{"compound": "CaO3Rh8", "space_group": "R3m", "method": "ML-DFT-r2SCAN", "⟨ε2^inter⟩ (800–2500 nm)": 56.5}
{"compound": "AlOF", "space_group": "Pmmn", "system": "at 300 K", "method": "ML-r2SCAN+rVV10", "% of heat-carrying phonon scattering from 4ph processes": 6.4}
{"compound": "CeErZn2As2O2", "space_group": "P4mm", "method": "ML-r2SCAN shifted to the HSE06 gap", "index of refraction at 589 nm": 3.08}
{"compound": "La8CuSe4", "space_group": "I4/m", "method": "ML-r2SCAN+rVV10", "imaginary dielectric function ε2 (interband only) at 5 eV": 6.02}
{"compound": "Ca12Al11Tl33", "space_group": "Immm", "method": "ML-DFT-r2SCAN", "ρ0λ product [×10⁻¹⁶ Ω m²]": 29.3}
{"compound": "I-4 BAsO4(100) on P63/mmc YSF(10-10), lattice match 3", "method": "ML-r2SCAN+rVV10 with HSE06 band edges", "conduction band offset ΔEc (positive if lower in YSF) [eV]": -0.48}
{"compound": "SrBiNbO6", "space_group": "P-31c", "method": "ML-r2SCAN+U", "highest lattice vibrational frequency [cm^-1]": 681}
{"compound": "Mg24Al7Zn7Cu24Sn2", "space_group": "Cmmm", "method": "ML-DFT-r2SCAN", "abs(P(EF)) [%]": 3.4}
{"compound": "Fr3Cr2H9", "space_group": "P63/mmc", "method": "ML-r2SCAN shifted to the HSE06 gap", "absorption threshold for vertical transitions at α = 10 μm⁻¹ [eV]": 5.15}
{"compound": "RbLa(SO4)2", "space_group": "P-3m1", "method": "ML-DFT-HSE06", "predicted direct gap Eg^dir [eV]": 6.87}
{"compound": "Y8CoNi7Au4", "space_group": "Pm", "method": "ML-DFT-r2SCAN", "volume-normalised absorption cross-section of a small spherical particle in water over 700–1350 nm [μm²/μm³]": 4.94}
{"compound": "Mg2PbAt2", "space_group": "R-3m", "method": "ML-r2SCAN+rVV10", "DOS(EF) (with SOC) [per eV per atom]": 0.115}
{"compound": "B8H14Br2N2O2", "space_group": "P21/c", "method": "ML-r2SCAN+rVV10", "conduction-band density-of-states effective mass [mₑ]": 4.1}
{"compound": "Pb2P2O7", "space_group": "C2/c", "method": "ML-r2SCAN and HSE06", "highest polar longitudinal optical phonon frequency [cm^-1]": 1209}
{"compound": "Zr5AlSb2", "space_group": "I4/mcm", "method": "ML-DFT-r2SCAN", "worst-axis resistivity scaling figure of merit ρ0 × λ [×10⁻¹⁶ Ω m²]": 40.0}
{"compound": "PtAu2", "space_group": "Immm", "method": "ML-DFT-r2SCAN", "R(450 nm) [%]": 55.7}